1. cubic Sm3Au3Bi4 (I-43d), calculated at 300 K: ML-r²SCAN+rVV10 isotopically pure lattice thermal conductivity 1.47 W/(m K)
2. monoclinic RaBa2SrCe4As8 (C2/m), calculated at 300 K: ML-r²SCAN+rVV10 isotopically pure lattice thermal conductivity 4.3 W/(m K)
3. orthorhombic Sc2TeSe2 (Immm): ML-r2SCAN mean lattice thermal conductivity with one isotope of each element at 300 K by the Boltzmann equation in r2SCAN 6.0 W/(m K)
4. triclinic Ba4Mg3ZnF16 (P-1), calculated at 300 K: ML-r2SCAN isotopically pure lattice thermal conductivity 1.19 W/(m K)
5. As2Sb2S3Se3 (R3m), at 300 K: ML-r²SCAN+rVV10 isotopically pure lattice thermal conductivity 1.28 W/(m K)
6. monoclinic Sn2As2O7 (P21/c), calculated at 300 K: ML-r²SCAN+U isotopically pure lattice thermal conductivity 1.28 W/(m K)
7. monoclinic Ca3Lu2O6 (C2/m), calculated at 300 K: ML-r2SCAN isotopically pure lattice thermal conductivity 7.1 W/(m K)
8. triclinic Na2AlRhS6 (P1): ML-r2SCAN mean lattice thermal conductivity with one isotope of each element at 300 K by the Boltzmann equation in r2SCAN 1.53 W/(m K)
9. rhombohedral CdInAsS (R3m), calculated at 300 K: ML-r²SCAN+rVV10 isotopically pure lattice thermal conductivity 12.8 W/(m K)
10. rhombohedral HfMo6S8 (R-3): ML-r²SCAN+rVV10 mean lattice thermal conductivity with one isotope of each element at 300 K by the Boltzmann equation in r2SCAN 3.20 W/(m K)
11. monoclinic Cs6In6Ga4SnO22 (C2): ML-r²SCAN+rVV10 mean lattice thermal conductivity with one isotope of each element at 300 K by the Boltzmann equation in r2SCAN 1.43 W/(m K)
12. orthorhombic SrSiN2 (Pna21), temperature: 300: ML-r2SCAN mean lattice thermal conductivity with one isotope of each element at 300 K by the Boltzmann equation in r2SCAN 6.3 W/(m K)
13. orthorhombic SrSn3Te2S2 (Cmmm), calculated at 300 K: ML-r²SCAN+rVV10 isotopically pure lattice thermal conductivity 1.01 W/(m K)
14. monoclinic BeZnS2 (Cm), calculated at 300 K: ML-r²SCAN+rVV10 isotopically pure lattice thermal conductivity 23.2 W/(m K)
15. Li9Zn3SnSb3S13 (R3c): ML-r2SCAN mean lattice thermal conductivity with one isotope of each element at 300 K by the Boltzmann equation in r2SCAN 1.33 W/(m K)
16. cubic FrK2Sb (Fm-3m), calculated at 300 K: ML-r²SCAN+rVV10 isotopically pure lattice thermal conductivity 0.67 W/(m K)
17. triclinic In2GaBr2Cl3 (P1): ML-r²SCAN+rVV10 mean lattice thermal conductivity with one isotope of each element at 300 K by the Boltzmann equation in r2SCAN 0.318 W/(m K)
18. monoclinic Zn2Zr2As3N (C2), calculated at 300 K: ML-r2SCAN isotopically pure lattice thermal conductivity 4.7 W/(m K)
19. Na2SiH6 (P21/m), at 300 K: ML-r2SCAN isotopically pure lattice thermal conductivity 2.26 W/(m K)
20. orthorhombic CdSnO3, calculated at 300 K: ML-r2SCAN isotopically pure lattice thermal conductivity 4.0 W/(m K)
21. Cu2MgGeTe3Se (P-4n2), at 300 K: ML-r²SCAN+rVV10 isotopically pure lattice thermal conductivity 5.2 W/(m K)
22. rhombohedral Ca3FeInO6 (R-3c), calculated at 300 K: ML-r²SCAN+U isotopically pure lattice thermal conductivity 3.7 W/(m K)
23. orthorhombic Ag2SnTe2Se (Cmc21), calculated at 300 K: ML-r²SCAN+rVV10 isotopically pure lattice thermal conductivity 0.48 W/(m K)
24. Am(OH)2Cl (P21/m), at 300 K: ML-r²SCAN+rVV10 isotopically pure lattice thermal conductivity 3.8 W/(m K)
25. tetragonal MgZnSnSiAs4 (I-4): ML-r2SCAN mean lattice thermal conductivity with one isotope of each element at 300 K by the Boltzmann equation in r2SCAN 13.3 W/(m K)
26. rhombohedral Sr2TaMoO6 (R-3m), calculated at 300 K: ML-r²SCAN+U isotopically pure lattice thermal conductivity 2.26 W/(m K)
27. orthorhombic ZnAlPSe (Pca21), temperature: 300: ML-r²SCAN+rVV10 mean lattice thermal conductivity with one isotope of each element at 300 K by the Boltzmann equation in r2SCAN 15.3 W/(m K)
28. orthorhombic Ba2Al2O5 (Pbam), calculated at 300 K: ML-r2SCAN isotopically pure lattice thermal conductivity 4.1 W/(m K)
29. monoclinic LaCuS2 (P2/c), calculated at 300 K: ML-r2SCAN isotopically pure lattice thermal conductivity 1.46 W/(m K)
30. monoclinic Mg9V7O16 (C2/m), calculated at 300 K: ML-r²SCAN+U isotopically pure lattice thermal conductivity 25.7 W/(m K)
31. orthorhombic CsPr2TlMo4O16 (Pbcn), calculated at 300 K: ML-r²SCAN+U isotopically pure lattice thermal conductivity 0.75 W/(m K)
32. triclinic LiCa3Sn2S8 (P1): ML-r²SCAN+D4 mean lattice thermal conductivity with one isotope of each element at 300 K by the Boltzmann equation in r2SCAN 1.05 W/(m K)